Estimates from a network trained on simulations for real and hypothetical materials (not first-principles results).

- gold(111)–1L-SnO interface: ML-r2SCAN+rVV10 with HSE06 band edges (remark: this method failed a lab check) ΦBn 1.49 eV
- 1T-TaSe2–1L-ZrSe3 interface: ML-r2SCAN+rVV10 with HSE06 band edges (remark: this method failed a lab check) ΦBn 0.52 eV
- silver(110)–1L-WSe2 interface: ML-r2SCAN+rVV10 with HSE06 band edges (remark: this method failed a lab check) ΦBn 0.49 eV
- HfSiS–1L-HfS2 interface: ML-r2SCAN+rVV10 with HSE06 band edges (remark: this method failed a lab check) ΦBn 0.25 eV